Crystal  Space group  Case  Method  Result
WOsIr2  P2/m  neutral Os vacancy  ML-DFT (r2SCAN)  vacancy-induced change in total magnetic moment 0.004 Bohr magnetons
Ir1 O14 Tl1 Y7  P-31c  -  ML-r2SCAN shifted to the HSE06 gap  Δn(λ → ∞) 0.100
O12 Rh1 S3 Y9  Cc  -  ML-r2SCAN shifted to the HSE06 gap + SOC  birefringence at 589 nm 0.188
C18H14P4  P-1  -  ML-r2SCAN+rVV10  single-crystal elastic constant C13 8 GPa
Al9 Ga2 Ir8 Nb12 Ta1  Pc  -  ML-DFT (r2SCAN)  plasmonic figure of merit −ε′/ε″ at 633 nm 0.00
S4 Se4 Y7 Zn1  P2_1/m  -  ML-DFT (r2SCAN)  ε_2 at 1 eV excluding the intraband (Drude) term 21.7
ordered Mg1.5Zn7.5GeI20  P-1  -  ML-hybrid DFT (HSE06)  ρ 4.51 g/cm³
Ba1 Mg1 Mn2 Pd1  P4/nmm  -  ML-DFT (r2SCAN)  lowest bare plasma energy over all polarisations 1.87 eV
Rb2 S1  P6_3/mmc  -  ML-r2SCAN+rVV10  ρ 3.46 g/cm³
F7 I1 Xe1  I4/m  -  ML-r2SCAN+rVV10 shifted to the HSE06 gap  estimated energy difference ΔE (absorption onset minus band gap) 0.235 eV
Cu4 Ge4 La3  Immm  -  ML-DFT (r2SCAN)  bulk modulus (K) 91 GPa
As1 Pd2 Sr1  Pnma  -  ML-DFT (r2SCAN)  ε_2 at 0.75 eV excluding the intraband (Drude) term 18.8
Co1 F8 Ra2  C2/m  -  ML-DFT (r2SCAN)  rate of change of the band gap with pressure -33 meV/GPa
In0.25Al0.1875Ga0.5625N/AlGaN (12.5% Al) interface (substrate: AlN(10−10))  -  -  ML-HSE06 + SOC  estimated band gap E_g of In0.25Al0.1875Ga0.5625N 2.74 eV
Cd1 Cl6 Cr1 K1  P-31c  -  ML-r2SCAN+U+rVV10  T_MF 2.72 K
Hf1 Mg1 S5 Sr2  P6_3mc  for T = 300 K  ML-r2SCAN+rVV10  lattice thermal conductivity along [001] 1.11 W/(m K)